Machine-learning estimates, not calculations

## monoclinic HfO2 in P21/c, Mg on Hf's site next to Na on Hf's site
surrogate HSE06 results
remark: shallow levels aren't counted
(-1/-3) defect level above the top of the valence band: 1.64 eV

## 4H-carborundum in P63mc, Si-vacancy pair (Si_{C}–v_{C})
surrogate HSE06 results
remark: shallow levels aren't counted
(-1/-2) defect level above the top of the valence band: 2.74 eV

## m-zirconium oxide, Ni-Sc pair (Ni_{Zr}–Sc_{Zr})
estimated HSE06 results
pairing energy (Ni_{Zr}[-2] + Sc_{Zr}[-1] ⇌ (Ni_{Zr}-Sc_{Zr})[-3], > 0 is attractive): -0.25 eV

## monoclinic HfZrO4 (hafnium zirconate) in Pc, Sr-W pair (Sr_{Hf}–W_{Hf}), atomically ordered alloy
surrogate HSE06 results
remark: shallow levels aren't counted
acceptor ionization energy (0/-1): 3.45 eV

## alpha-aluminium oxide, Ga-Li pair (Ga_{O}–Li_{i})
ML-predicted HSE06 results
remark: shallow levels aren't counted
(+6/+4) defect level above the top of the valence band: 1.3 eV

## beta-Si3N4 in P63/m, C on Si's site next to interstitial Na
surrogate HSE06 results
remark: shallow levels aren't counted
acceptor ionization energy (0/-1): 3.27 eV

## hexagonal boron nitride, Ge-In pair (Ge_{B}–In_{B})
surrogate HSE06 results
remark: shallow levels aren't counted
(+1/0) defect level above the top of the valence band: 3.2 eV

## wurtzite gallium(III) nitride, Al-Ni pair (Al_{Ga}–Ni_{i})
estimated HSE06 results
remark: shallow levels aren't counted
(+1/0) defect level above the top of the valence band: 1.83 eV

## rock-salt titanium monocarbide in Fm-3m, v_{C}-mediated Zr_{C} diffusion
estimated r²SCAN results
migration barrier: 4.97 eV

## CdTe in F-43m, Br migration by the vacancy mechanism, zinc-blende, on Te's site, paired with a vacancy of Te, charge +1
ML-estimated HSE06 results
migration barrier: 1.64 eV

## alpha-quartz GeO2 in P3121, Be on Ge's site next to interstitial Co
ML-HSE06 results
pairing energy (neutral defects, > 0 is attractive): 6.28 eV

## elemental silicon-I, Mn-O pair (Mn_{i}–O_{i})
ML-HSE06 results
remark: shallow levels aren't counted
(+2/+1) defect level above the top of the valence band: 0.2 eV

## tetragonal strontium titanium oxide, Hf-Na pair (Hf_{Sr}–Na_{i})
ML-estimated HSE06 results
remark: shallow levels aren't counted
(+2/+1) defect level above the top of the valence band: 3.31 eV

## zinc-blende InP in F-43m, La on In's site next to interstitial Cr
estimated HSE06 results
remark: shallow levels aren't counted
(+1/0) defect level above the top of the valence band: 1.11 eV

## cubic yttrium(III) oxide, Zn-Zr pair (Zn_{Y}–Zr_{Y})
ML-predicted HSE06 results
remark: shallow levels aren't counted
(-2/-3) defect level above the top of the valence band: 5.6 eV

## zinc-blende GaAs in F-43m, Sn on Ga's site next to interstitial Ni
surrogate HSE06 results
pairing energy (neutral defects, > 0 is attractive): 0.04 eV